Values estimated by a neural network for real and hypothetical materials

Q: What does ML-r2SCAN give for PbRh4Ag4Sr (I4/mmm)?
A: The visible light transmittance of a 10 nm film is 26.2 %.

Q: What does ML-r2SCAN give for Sn3Zn5 (Cmcm)?
A: The visible light transmittance of a 10 nm film is 10.6 %.